# ML estimates for possibly hypothetical materials

At the ML-r2SCAN level, Ti$_{3}$Ni$_{9}$Mo$_{6}$N$_{17}$ in P3 shows an energy of formation of -0.6 eV/atom.